YMg2Ga6 (P6/mmm) by ML-r2SCAN => R at λ = 550 nm 68 %
MgGa2WO6 (C2/c) by ML-r2SCAN shifted to the HSE06 gap => optical constant n at 589 nm 2.1
Tl3Sc3HfSe8 (R-3m) by ML-r2SCAN with spin–orbit coupling => valence-band spin-splitting energy 0.0 meV
ZrMo2O8 (001) (C2/c) with a Ru (10-10) (P6_3/mmc) overlayer by ML-r2SCAN+rVV10 => potential step due to the interface dipole -0.6 eV